cadmium cobalt sulfide CdCoS₂ [Pna2₁] by ML-r2SCANh (remark: without LO-TO splitting) -> top zone-centre optical mode 330 1/cm
Ti3Sn7O20 [Cmmm] by ML-r²SCAN (remark: without LO-TO splitting) -> top zone-centre optical mode 793 1/cm
Ca1 Cs2 Ge1 S4 Sn1 [R3m] by ML-r2SCAN+rVV10 (remark: without LO-TO splitting) -> top zone-centre optical mode 338 1/cm
BaSr2Pb6S15 [P63] by ML-r2SCAN+rVV10 (remark: without LO-TO splitting) -> top zone-centre optical mode 401 1/cm
K3NaGa4O8 [P21] by ML-r²SCAN (remark: without LO-TO splitting) -> top zone-centre optical mode 779 1/cm
LaCoO2 [P63/mmc] by ML-r2SCAN+U (remark: without LO-TO splitting) -> top zone-centre optical mode 637 1/cm
Ag3 As1 Ga8 Mg6 O22 [C2/c] by ML-r²SCAN (remark: without LO-TO splitting) -> top zone-centre optical mode 722 1/cm
Rb4KCd3F12 [Im-3m] by ML-r²SCAN (remark: without LO-TO splitting) -> top zone-centre optical mode 451 1/cm